# Approximate values from a learned model for known or invented materials (not calculations)

[ML-r2SCAN+rVV10] As2SO6(001) [P21212] with a Si2CN4(100) [Aea2] overlayer (remark: this method failed a lab check): work of separation = 0.7 J/m²
[ML-r2SCAN] Na6Mg6CdTe4O22 (P2, no. 3): bulk modulus = 104 GPa
[ML-r2SCAN] LaTiSi (I4/mmm, no. 139), neutral missing titanium atom (VTi), Ti-rich limit: formation energy = 1.9 eV
[ML-r2SCAN] a-Ge9Se67Si24 (remark: a learned potential made the glass): static dielectric constant = 6.2
[ML-r2SCAN+rVV10] BiAlO3(11-20) [R3c] with a LiTaO3(11-20) [R3c] overlayer (remark: this method failed a lab check): work of separation = 3.1 J/m²
[ML-r2SCAN] Ba2La2NbAs5 (Pmc21, no. 26): mean lattice thermal conductivity with one isotope of each element at 300 K by the Boltzmann equation in r2SCAN = 2.0 W/(m K)
[an ML model of a dielectric-dependent hybrid + SOC] SrSnxTi1−xO3 (x = 0.25)–PbTiO3 heterointerface, (001) orientation, at the in-plane lattice constant of KTa0.25Sb0.75O3 (remark: this method failed a lab check): electron barrier from the first layer into the second = -0.2 eV
[ML-r2SCAN with hybrid band edges] Sc0.8Y0.2O1.29N0.14/GaN stack (remark: a learned potential made the glass; this method failed a lab check): electron barrier = 1.5 eV
[ML-r2SCAN+rVV10 with HSE06 band edges] Ti2O(0001) [P-3m1]/ZnGa2O4(100) [Fd-3m] (remark: this method failed a lab check): electron barrier = 0.4 eV
[ML-r2SCAN] Ir2Si in contact with BeTe(001): interface energy = 1.2 J/m²
[ML-r2SCAN+rVV10] AlAs(111)A [F-43m] with a TlInSe2(100) [I4/mcm] overlayer (remark: this method failed a lab check): work of separation = 0.8 J/m²
[ML-HSE06] ZnAs2 (P21/c), Zr on As's site (remark: further charges may be stable): transition level above valence band (+1/0) = 0.3 eV
[ML-r2SCAN] ordered Ba0.5Sr0.5ZrS3 (Pmc21, no. 26), single Sr ↔ Ba site swap, charge: 0: energy to exchange two nearby atoms = 0.0 eV
[ML-HSE06 + SOC] In0.75Ga0.25As0.5P0.5–In0.125Al0.8125Ga0.0625As0.6875Sb0.3125 heterointerface, (001) orientation, at the in-plane lattice constant of GaAs (remark: this method failed a lab check): electron barrier from the first layer into the second = 0.4 eV
[ML-r2SCAN] ordered GaAs0.25P0.75 (P-43m, no. 215): bulk modulus = 84 GPa
[ML-r2SCAN] (212)-oriented LuSb2O4Cl surface (P4/mmm, no. 123): ionization potential = 5.7 eV